Estimates, from a fitted model

Columns: ML-estimated band gap [electron volts]; ML-estimated formation enthalpy [eV per atom]
Hf0.5Zr0.5S3 | 2.05 -1.57
Li2NiGe3S8 | 2.20 -0.70
Nb₂Bi₂BaO₉ (niobium bismuth barium oxide) | 3.39 -2.44
KSn0.1Ge0.9Br3 | 2.60 -1.21
Yb₂O₁.₂S₁.₈ | 2.74 -2.79
Nb₂Sn₁.₄Pb₀.₆O₇ (niobium tin lead oxide) | 2.63 -2.32
Sr(CdN)₂ | 1.02 -0.28
Rb₂ZnGe₂S₆ | 3.06 -0.95
KLuO₂ (potassium lutetium oxide) [R-3m, No. 166] | 5.98 -3.08
Co₀.₅₁Ni₀.₄₉TiO₃ (cobalt nickel titanium oxide) | 2.26 -2.49
B₀.₀₁In₀.₉₉P | 1.34 -0.34
Eu₀.₀₂Ba₀.₉₈GeAg₂S₄ | 2.04 -0.92
AgIn₀.₉₆B₀.₀₄Se₂ | 1.35 -0.44
Fe₂S₅ (iron sulfide) | 1.03 -0.47
Sr₂MnTeO₆ | 2.88 -2.44
KSO2H | 5.43 -1.48
Cd₄Bi₂Br₃ (cadmium bismuth bromide) | 1.50 -0.53
Zn0.7Hg0.3Se | 1.34 -0.65
Zn₀.₈₉Mn₀.₁₁O (zinc manganese oxide) | 3.29 -1.82
Tl₀.₉₄Ag₀.₀₆Cr₅Se₈ (thallium silver chromium selenide) [C2/m, No. 12] | 0.68 -0.70
Tl₂GeAs₂S₆ | 1.98 -0.32
EuC₂NCl₃ | 3.36 -1.04
Ba₂Al₆H₄O₁₃ | 6.25 -2.90
Y₀.₀₃Sc₀.₉₇N (yttrium scandium nitride) | 1.23 -2.14